compound	space group	method	remark	maximum zone-center phonon frequency (no LO-TO splitting) [cm⁻¹]
Tl2Te3	Cm	ML-r²SCAN+rVV10	without LO-TO splitting	152
KBa3LaSm3Mg4Bi8	P-1	ML-r²SCAN+rVV10	without LO-TO splitting	237
In2O(PO4)	P-1	ML-PBEsol+U	without LO-TO splitting	1042
Rh4Zn3O9	Pnma	ML-r²SCAN0	without LO-TO splitting	696
BaSb4	I4/mmm	ML-DFT-r2SCAN	without LO-TO splitting	157
CuSeO3	P2_1/c	ML-DFT-r2SCAN	without LO-TO splitting	826
Sr4OBr6	P6_3mc	ML-r²SCAN+rVV10	without LO-TO splitting	367
Sr4Y5Cd2Ag2F29	P1	ML-DFT-r2SCAN	without LO-TO splitting	467
Mg3Ta8Cd3Fe6O32	P-1	ML-r²SCAN+U	without LO-TO splitting	854
NiMn2(PO4)3	C2	ML-r²SCAN+U	without LO-TO splitting	1178
InNbO2F2	Pca2_1	ML-r²SCAN+rVV10	without LO-TO splitting	859
Sr4LiMg4AgAu2O12	P-1	ML-DFT-r2SCAN	without LO-TO splitting	659
Ag2GeSiS4	Pmn2_1	ML-DFT-r2SCAN	without LO-TO splitting	526
RbZr2Sb3O12	R-3c	ML-DFT-r2SCAN	without LO-TO splitting	900
Ba3Ga2TiO8	P-3m1	ML-DFT-r2SCAN	without LO-TO splitting	801
RhSiTe	Pbca	ML-DFT-r2SCAN	without LO-TO splitting	433
TiVSiC	I4/mmm	ML-DFT-r2SCAN	without LO-TO splitting	688
MgZnCl4	I41cd	ML-DFT-r2SCAN	without LO-TO splitting	395
Ge21P3Ir16	F222	ML-DFT-r2SCAN	without LO-TO splitting	370
Mg(AlF4)2	Pbcn	ML-DFT-r2SCAN	without LO-TO splitting	749
MoO3	C2/m	ML-r²SCAN+U+rVV10	without LO-TO splitting	1021
Na2Si2O5	P2/c	ML-r²SCAN+rVV10	without LO-TO splitting	1165
BaCaMgTe3	Pnma	ML-r²SCAN+rVV10	without LO-TO splitting	289
WMo3Te2O6	P-6m2	ML-r²SCAN+rVV10	without LO-TO splitting	679
InAlTe5	Cmc2_1	ML-r²SCAN+rVV10	without LO-TO splitting	329
K2MoH7	C2/c	ML-DFT-r2SCAN	without LO-TO splitting	1946
Fe3VN4	Pm-3m	ML-DFT-r2SCAN	without LO-TO splitting	553
GeIr2O5	Cc	ML-DFT-r2SCAN	without LO-TO splitting	750
Ba3Ga3N5	C2/c	ML-DFT-r2SCAN	without LO-TO splitting	681
CdTcF6	R-3	ML-DFT-r2SCAN	without LO-TO splitting	627
RbPu2O6	Fd-3m	ML-DFT-r2SCAN	without LO-TO splitting	681
CaZrS3	P312	ML-DFT-r2SCAN	without LO-TO splitting	345